# Predictions of a model fitted to DFT for known or invented materials (not simulated directly)

non-crystalline Si0.79Ba0.18B0.03O1.81 by ML-r2SCAN+rVV10 (remark: a learned potential made the glass) => Young's modulus 55 GPa
beta-W, Ta in dilute solid solution by ML-r2SCAN => heat of solution from its element -0.1 eV
junction between BaHf0.5Ge0.5O3 and SrZrO3 on PbSnO3(001) by an ML model of a dielectric-dependent hybrid with spin–orbit coupling (remark: this method failed a lab check) => electron barrier from the first layer into the second -0.5 eV
FeNiB2(001) surface (P2_1/m) by ML-r2SCAN => work function 4.9 eV
single-layer BiOBr supported on Cd(10-10) by ML-r2SCAN+rVV10 => unrelaxed work of separation 0.3 J/m²
YC (Pbam) by ML-r2SCAN => resistivity at 300 K 72 μΩ cm
NaY2OsO6 (P2_1/c) by ML-PBEsol+U (remark: without LO-TO splitting) => top optical phonon 723 cm⁻¹
ZnAl31As31Po (R3m), (01-18) surface by ML-r2SCAN => ionization potential 5.5 eV
R-3m Sb2Te3(0001) on I-42d CuGaSe2(103) by ML-r2SCAN+rVV10 (remark: this method failed a lab check) => work of separation 0.3 J/m²
Co2Si(101) with a V(110) overlayer by ML-r2SCAN+rVV10 (remark: this method failed a lab check) => work of separation 5.8 J/m²
ferroelectric orthorhombic ZrO2, C_O center, in the growth that favours it most by ML-r2SCAN with HSE06 band edges (remark: further charges may be stable) => formation energy with Fermi level in mid gap 3.9 eV
single-layer SnSe supported on Pt3Sn(111) by ML-r2SCAN+rVV10 with HSE06 band edges (remark: this method failed a lab check) => electron barrier 0.9 eV
junction between PbZr0.25Sn0.75O3 and BaHf0.75Ti0.25O3 on PrScO3(001) by an ML model of a dielectric-dependent hybrid with spin–orbit coupling (remark: this method failed a lab check) => electron barrier from the first layer into the second 0.2 eV
struvite-type KMgAsO4·6H2O by ML-r2SCAN+rVV10 => shear modulus 15 GPa
amorphous As35Ga9Te56 by ML-HSE06 (remark: a learned potential made the glass) => estimated gap without tail states 1.4 eV
Cr3Pt4 (P2/m) by ML-r2SCAN => shear modulus 94 GPa